Machine-learning estimates, not calculations

estimated r²SCAN+rVV10 run on rhenium(0001)/manganese arsenide (10-10) finished: work of separation = 2.71 J/m²
estimated r²SCAN+rVV10 run on yttrium orthoaluminate (001)/rhombohedral lanthanum aluminate (10-14) finished: work of separation = 3.79 J/m²
estimated r²SCAN+rVV10 run on P-3m1 ZrTe2(0001) on R-3m Cs2O(0001) (remark: this method failed a lab check: work of separation) finished: work of separation = 0.55 J/m²
estimated r²SCAN+rVV10 run on tetragonal lead titanate (210)/RbTbS2(10-14) finished: work of separation = 1.27 J/m²
estimated r²SCAN+rVV10 run on Cu3Au(111)/LiGa(111) finished: work of separation = 1.57 J/m²
estimated r²SCAN+rVV10 run on Pt2Si3(0001)/niobium-tin(111) finished: work of separation = 4.46 J/m²
estimated r²SCAN+rVV10 run on P63/mcm Zr5Al3C(10-10) on Pm-3m MgAg(110) finished: work of separation = 2.58 J/m²
estimated r²SCAN+rVV10 run on VIr3(100)/NbBO4(110) (remark: this method failed a lab check: work of separation) finished: work of separation = 2.59 J/m²
estimated r²SCAN+rVV10 run on P63/mmc Tm(10-10) on I4/mcm Co2B(211) finished: work of separation = 4.13 J/m²
estimated r²SCAN+rVV10 run on β-Co(111)/Ca3VN3(001) (remark: this method failed a lab check: work of separation) finished: work of separation = 1.92 J/m²
estimated r²SCAN+rVV10 run on iridium monosilicide (011)/praseodymium oxyiodide (001) (remark: this method failed a lab check: work of separation) finished: work of separation = 0.29 J/m²
estimated r²SCAN+rVV10 run on Pd3Sn(100)/ruthenium dioxide (110) finished: work of separation = 1.86 J/m²
estimated r²SCAN+rVV10 run on zirconium monosilicide (001)/RbLuO2(10-14) (remark: this method failed a lab check: work of separation) finished: work of separation = 0.75 J/m²
estimated r²SCAN+rVV10 run on aluminum diboride (0001)/calcium titanate (010) (remark: this method failed a lab check: work of separation) finished: work of separation = 1.42 J/m²
estimated r²SCAN+rVV10 run on titanium aluminum carbide 312 (0001)/β-Co(111) finished: work of separation = 5.04 J/m²
estimated r²SCAN+rVV10 run on MgAg(110)/ditellurium pentoxide (100) (remark: this method failed a lab check: work of separation) finished: work of separation = 3.05 J/m²